These calculated values have been blurred a little, so none is exact

When Ti_Sc with a neighbouring V_Sc, q = -2 in bixbyite Sc2O3 is calculated with approximate r2SCAN, the migration barrier (in all three dimensions) is 2.37 eV.